According to ML-r2SCAN, Sc$_5$CoNiGe (No. 191) has a ΔE$_f$ of -0.4 eV atom⁻¹.